These calculated values have been blurred a little, so none is exact

Formula	Case	Method	3D migration barrier [eV]
zinc-blende InP	diffusion of interstitial manganese, q=+2, unpaired electrons: 5	approximate HSE06	0.89